These calculated values have been blurred a little, so none is exact.

Estimated (-1/-2) double acceptor level below the conduction band for the Hf-O pair (Hf(Al)–Oᵢ) in alpha-Al₂O₃ (R3̄c, #167) (remark: the host may rearrange around Hf_Al–O_i(-2)) (approximate HSE06): -0.04 eV.
Estimated ΔE_seg (bulk Ge → interface) for Si₀.₅Ge₀.₅ on Ge(001) with a substitutional Se impurity (Ge or Si site) at the interface (areal density 0.78 × 10¹⁴ cm⁻²) (remark: the alloy is an ordered stand-in) (approximate r2SCAN): -0.1 eV.
The ΔE_v (film relative to the substrate) for the InSe(0001) [P6₃/mmc]/AgInS₂(101) heterojunction, according to approximate r²SCAN+rVV10 with HSE06 band edges, is about 0.82 eV.
The value we adopt for the approximate r2SCAN max. E_TS over solute jumps of Ge migration by the vacancy mechanism in Si (Fd-3m, diamond-cubic, on Si's site, paired with a vacancy of Si, charge 0) is 0.7 eV.
The ΔE_c (film relative to the substrate) for P31c Ge3N4(10-10) on I-42d CuAlTe2(110), according to approximate r²SCAN+rVV10 with HSE06 band edges, is about 0.3 eV.
